Properties predicted by machine learning for known or invented materials (not first-principles results).

[ML-r²SCAN+rVV10 with HSE06 band edges] NbC(100)/1L-TiS3 (remark: this method failed a lab check): electron barrier = 0.1 eV
[ML-r²SCAN+rVV10 with HSE06 band edges] monolayer SnSe on Pd(111) (remark: this method failed a lab check): electron barrier = 0.7 eV
[ML-r²SCAN+rVV10 with HSE06 band edges] TiS2/1L-PdSe2 (remark: this method failed a lab check): electron barrier = 1.8 eV
[ML-r²SCAN+rVV10 with HSE06 band edges] Zn(10-10)/1L-SnS (remark: this method failed a lab check): electron barrier = 0.9 eV
[ML-r²SCAN+rVV10 with HSE06 band edges] ZrTe2/1L-ZrNCl (remark: this method failed a lab check): electron barrier = 0.4 eV
[ML-r²SCAN+rVV10 with HSE06 band edges] Ir(110)/1L-GeS (remark: this method failed a lab check): electron barrier = 0.9 eV
[ML-r²SCAN+rVV10 with HSE06 band edges] TiTe2/1L-PtTe2 (remark: this method failed a lab check): electron barrier = 0.8 eV
[ML-r²SCAN+rVV10 with HSE06 band edges] ZrTe2/1L-PtTe2 (remark: this method failed a lab check): electron barrier = 0.9 eV
[ML-r²SCAN+rVV10 with HSE06 band edges] Zn(10-10)/1L-MoS2 (remark: this method failed a lab check): electron barrier = 0.5 eV
[ML-r²SCAN+rVV10 with HSE06 band edges] Sb(0001)/1L-MoS2 (remark: this method failed a lab check): electron barrier = 0.2 eV
[ML-r²SCAN+rVV10 with HSE06 band edges] Cu(110)/1L-HfSe2 (remark: this method failed a lab check): electron barrier = 0.2 eV
[ML-r²SCAN+rVV10 with HSE06 band edges] monolayer MoTe2 on VN(100) (remark: this method failed a lab check): electron barrier = 0.3 eV
[ML-r²SCAN+rVV10 with HSE06 band edges] CoSi2(110)/1L-α-In2Se3 (tetrahedral In down) (remark: this method failed a lab check): electron barrier = 0.4 eV
[ML-r²SCAN+rVV10 with HSE06 band edges] As(01-12)/1L-BiOI (remark: this method failed a lab check): electron barrier = -0.2 eV
[ML-r²SCAN+rVV10 with HSE06 band edges] monolayer PtSe2 on Sc(0001) (remark: this method failed a lab check): electron barrier = 1.4 eV
[ML-r²SCAN+rVV10 with HSE06 band edges] HfSiS/1L-SnS (remark: this method failed a lab check): electron barrier = 1.6 eV
[ML-r²SCAN+rVV10 with HSE06 band edges] monolayer antimonene on Cu(110) (remark: this method failed a lab check): electron barrier = 0.7 eV
[ML-r²SCAN+rVV10 with HSE06 band edges] TaC(100)/1L-GaS (remark: this method failed a lab check): electron barrier = 0.3 eV
[ML-r²SCAN+rVV10 with HSE06 band edges] TaN(110)/1L-SnSe2 (remark: this method failed a lab check): electron barrier = 0.2 eV
[ML-r²SCAN+rVV10 with HSE06 band edges] Al(110)/1L-SnSe2 (remark: this method failed a lab check): electron barrier = 0.4 eV
[ML-r²SCAN+rVV10 with HSE06 band edges] Pd(110)/1L-GaS (remark: this method failed a lab check): electron barrier = 1.1 eV
[ML-r²SCAN+rVV10 with HSE06 band edges] monolayer Bi2Se3 on Mg(10-10) (remark: this method failed a lab check): electron barrier = -0.9 eV
[ML-r²SCAN+rVV10 with HSE06 band edges] VN(100)/1L-α-In2Se3 (octahedral In down) (remark: this method failed a lab check): electron barrier = -0.5 eV
[ML-r²SCAN+rVV10 with HSE06 band edges] Zn(10-10)/1L-Sb2Te3 (remark: this method failed a lab check): electron barrier = -0.1 eV
[ML-r²SCAN+rVV10 with HSE06 band edges] TiC(100)/1L-WSi2N4 (remark: this method failed a lab check): electron barrier = 1.4 eV
[ML-r²SCAN+rVV10 with HSE06 band edges] Rh(111)/1L-HfS2 (remark: this method failed a lab check): electron barrier = 0.6 eV
[ML-r²SCAN+rVV10 with HSE06 band edges] HfN(100)/1L-h-BN (remark: this method failed a lab check): electron barrier = 0.7 eV
[ML-r²SCAN+rVV10 with HSE06 band edges] TaN(100)/1L-SnO (remark: this method failed a lab check): electron barrier = 1.5 eV
[ML-r²SCAN+rVV10 with HSE06 band edges] Ta(110)/1L-SnSe2 (remark: this method failed a lab check): electron barrier = 0.6 eV
[ML-r²SCAN+rVV10 with HSE06 band edges] W(100)/1L-PbI2 (remark: this method failed a lab check): electron barrier = 1.2 eV
[ML-r²SCAN+rVV10 with HSE06 band edges] monolayer BiOI on Ni(111) (remark: this method failed a lab check): electron barrier = -0.6 eV
[ML-r²SCAN+rVV10 with HSE06 band edges] Pb(100)/1L-SnSe2 (remark: this method failed a lab check): electron barrier = 0.1 eV